A fitted model's guesses for real and hypothetical materials.

At the ML-r2SCAN+rVV10 level, Cs3InSb2 in Pnma shows a formation energy per atom of -0.61 eV atom⁻¹.
At the ML-r2SCAN meta-GGA level, a neutral As-site vacancy in ZnAs2 in P4_12_12 (As-rich conditions) shows an energy of formation of 2.56 eV.
At the ML-r2SCAN meta-GGA level, TaIr2Zn in I4/mmm shows a predicted bandgap of 0.00 eV.
At the ML model of a dielectric-dependent hybrid + SOC level, the β-Al0.25In0.5Ga1.25O3–β-(Al0.625Ga0.375)2O3 heterointerface on β-Al1.5Ga0.5O3(010) (remark: this method failed a lab check) shows a barrier height for holes going from β-Al0.25In0.5Ga1.25O3 to β-Al1.25Ga0.75O3 of 0.33 eV.